The ML-estimated lattice thermal conductivity shown by La0.89Fe4N9.015S3.005 is 9.2 W/mK. The ML-estimated lattice thermal conductivity shown by Yb0.09Ca0.91Pd2Al3 is 3.52 W/mK.